Q: What does ML-r2SCAN, quasi-harmonic to first order give for Fe3Mn2 in I4/mmm, no. 139?
A: The average linear CTE at 300 K (r2SCAN) is 13.9 ×10⁻⁶ K⁻¹.